Estimated by a model fitted to DFT

Pt2Ge(10-11) covered by Ni3Si(100); surrogate r2SCAN+rVV10; W_sep 3.96 J/m²
TlI(111) covered by LiF(100); surrogate r2SCAN+rVV10; W_sep 0.22 J/m²
P42/nmc Nb4O5(100) on Cmcm CrB(111); surrogate r2SCAN+rVV10; W_sep 3.54 J/m²
NdNbO4(22-1) covered by Ti9Se2(100); surrogate r2SCAN+rVV10 (remark: this method failed a lab check: work of separation); W_sep 2.47 J/m²
Pnma Ni3B(001) on P-3m1 CaMg2As2(10-11); surrogate r2SCAN+rVV10 (remark: this method failed a lab check: work of separation); W_sep 2 J/m²
WB2(0001) covered by TaN(10-10) (P-62m); surrogate r2SCAN+rVV10; W_sep 5.28 J/m²
Sr4As2O(001) covered by Ta4N5(001); surrogate r2SCAN+rVV10 (remark: this method failed a lab check: work of separation); W_sep 1.55 J/m²
Cu(001) in contact with Li2SiO3(100); surrogate r2SCAN+rVV10 (remark: this method failed a lab check: a work of adhesion's change between two substrates); W_sep 0.52 J/m²
ScN(100) covered by RbCl(100); surrogate r2SCAN+rVV10; W_sep 0.37 J/m²
P-4m2 HgCdTe2(112) [zincblende (110)] on Pnma YFeO3(100); surrogate r2SCAN+rVV10; W_sep 0.65 J/m²
NaBiO3(0001) covered by PdF4(100); surrogate r2SCAN+rVV10; W_sep 1.05 J/m²
ZrMo2(110) covered by MgAg(110); surrogate r2SCAN+rVV10; W_sep 2.83 J/m²
P-4m2 InGaP2(112) [zincblende (110)] on I41/amd TiO2(112); surrogate r2SCAN+rVV10; W_sep 0.36 J/m²
hexagonal CdSe(11-20) covered by YZn(110); surrogate r2SCAN+rVV10 (remark: this method failed a lab check: work of separation); W_sep 1.75 J/m²
GaP(110) covered by Nb3S4(10-10); surrogate r2SCAN+rVV10 (remark: this method failed a lab check: work of separation); W_sep 1.27 J/m²
Pm-3m TmTl(110) on P-6m2 WN(0001); surrogate r2SCAN+rVV10; W_sep 4.05 J/m²
Pd3B(110) covered by CuAl2(101); surrogate r2SCAN+rVV10; W_sep 3.5 J/m²
P-3m1 Tm2O2S(0001) on Fm-3m CaTe(100); surrogate r2SCAN+rVV10; W_sep 0.6 J/m²
Te(10-10) covered by NdSb(100); surrogate r2SCAN+rVV10 (remark: this method failed a lab check: work of separation); W_sep 0.83 J/m²
I-42d CuInSe2(110) on Pna21 BiInO3(010); surrogate r2SCAN+rVV10; W_sep 1.07 J/m²
NaF(100) covered by Cu2GeTe3(010); surrogate r2SCAN+rVV10 (remark: this method failed a lab check: work of separation); W_sep 0.2 J/m²
CuZn(110) in contact with HfC(110); surrogate r2SCAN+rVV10 (remark: this method has passed no lab check, and failed one on pairs that react); W_sep 3.47 J/m²
TaP(001) covered by Ir(100); surrogate r2SCAN+rVV10; W_sep 6.27 J/m²
hexagonal NbN(10-10) covered by Cu3Al(021); surrogate r2SCAN+rVV10; W_sep 1.84 J/m²
MnPt(110) covered by Tm(0001); surrogate r2SCAN+rVV10; W_sep 3.64 J/m²
Pm-3n Cr3Si(111) on P63/m Ba4Ta2O9(0001); surrogate r2SCAN+rVV10 (remark: this method failed a lab check: work of separation); W_sep 0.95 J/m²
AuBr(001) covered by ZrW2(100); surrogate r2SCAN+rVV10 (remark: this method failed a lab check: work of separation); W_sep 1.93 J/m²
ferroelectric orthorhombic HfO2(100) covered by LaBO3(101); surrogate r2SCAN+rVV10; W_sep 1.6 J/m²
Ce(001) in contact with Ti-terminated CaTiO3(010); surrogate r2SCAN+rVV10 (remark: this method failed a lab check: a work of adhesion's change between two substrates); W_sep 2.29 J/m²
Pnma SrRuO3(010) on Fm-3m Ir(111); surrogate r2SCAN+rVV10; W_sep 2.71 J/m²
Ca4As2O(001) covered by Ni3P(100); surrogate r2SCAN+rVV10 (remark: this method failed a lab check: work of separation); W_sep 1.78 J/m²
KTbS2(10-14) covered by CuAl2(211); surrogate r2SCAN+rVV10 (remark: this method failed a lab check: work of separation); W_sep 0.94 J/m²